Machine-learning estimates, not calculations

According to ML-HSE06, a complex of manganese on the gallium site and interstitial iron in alpha-GaN (remark: shallow levels aren't counted) has a thermodynamic +2/+1 level above the valence band of 0.77 eV.
At the ML-predicted HSE06 level, Be on Si's site next to interstitial Be in α-quartz SiO2 (remark: shallow levels aren't counted) shows an energy of the +1/0 transition above the valence band top of 2.42 eV.
According to ML-estimated HSE, Ge on C's site next to vanadium (V, which isn't a vacancy) on Si's site in 4H-SiC (P63mc) (remark: shallow levels aren't counted) has a (+/0) donor level above the valence band of 1.3 eV.
At the ML-HSE06 level, a complex of a Ba_Hf substitution and an extra, interstitial N atom in monoclinic HfO2 (P21/c) (remark: shallow levels aren't counted) shows a transition level above valence band (-1/-3) of 3.22 eV.